# Surrogate-model predictions for known or invented materials

ML-r²SCAN+SOC gives K₇O₂₄P₇Y₂ in No. 13 a spin-splitting energy ΔE (CB) of 0.0 meV.